amorphous Al55Y32Si13 oxide was studied in ML-DFT (r2SCAN) (remark: a learned potential made the glass), where its formation energy equals -3.33 eV/atom.
Within ML-DFT (r2SCAN), amorphous silicon tantalum magnesium oxide (Si0.8Ta0.14Mg0.06O2.01) (remark: a learned potential made the glass) is found to have a formation energy of -2.91 eV/atom.
amorphous Se-Te-Ge-Sb (28 at.% Te, 16 at.% Ge and 16 at.% Sb, balance Se) was studied in ML-r2SCAN+D3 (remark: a learned potential made the glass), where its formation energy equals -0.09 eV/atom.
amorphous Al43Mg39Ti10Si8 oxide was studied in ML-DFT (r2SCAN) (remark: a learned potential made the glass), where its formation energy equals -3.03 eV/atom.
amorphous Si67La33 oxide was studied in ML-DFT (r2SCAN) (remark: a learned potential made the glass), where its formation energy equals -3.20 eV/atom.
amorphous Ge37Te54Se9 was studied in ML-r2SCAN+D3 (remark: a learned potential made the glass), where its formation energy equals 0.03 eV/atom.
Within ML-DFT (r2SCAN), amorphous aluminum silicon strontium magnesium oxide (Si/(Al+Si+Sr+Mg) = 0.2, Sr/(Al+Si+Sr+Mg) = 0.11, Mg/(Al+Si+Sr+Mg) = 0.07) (remark: a learned potential made the glass) is found to have a formation energy of -3.11 eV/atom.
amorphous AsSe was studied in ML-r2SCAN+D3 (remark: a learned potential made the glass), where its formation energy equals 0.00 eV/atom.